A fitted model's guesses for materials that may not exist (not first-principles results):

formula & space group & method & remark & highest optical phonon frequency at Γ [cm^-1] \\
\hline
CoIn(AlO3)2 & P-1 & ML-r2SCAN+U & without LO-TO splitting & 796 \\
Ba₂Mg₂Be₂Se₃S₃ & P2/c & ML-r2SCAN+rVV10 & without LO-TO splitting & 573 \\
VBi & Fm-3m & ML-r2SCAN+rVV10 & without LO-TO splitting & 184 \\
RaReO₄ & I4₁/a & ML-r2SCAN meta-GGA & without LO-TO splitting & 924 \\
MgSc₉ZrO₁₅(BO₃) & P6₃/m & ML-r2SCAN meta-GGA & without LO-TO splitting & 1111 \\
TiFeMg₂ & F4̄3m & ML-r2SCAN meta-GGA & without LO-TO splitting & 318 \\
BaSrMg10Se6O6 & P212121 & ML-r2SCAN+rVV10 & without LO-TO splitting & 671 \\
AlVBi₂F₂₀ & P1̄ & ML-r2SCAN+rVV10 & without LO-TO splitting & 780 \\
Ge₃WO₆ & C2/c & ML-r2SCAN meta-GGA & without LO-TO splitting & 927 \\
GaSn₇ & P4̄3m & ML-r2SCAN meta-GGA & without LO-TO splitting & 188 \\
Ca₂Sb₂O₇ & P1 & ML-r2SCAN meta-GGA & without LO-TO splitting & 803 \\
Ni₃W₂O₉ & P2₁/m & ML-HSE06 hybrid DFT & without LO-TO splitting & 1009 \\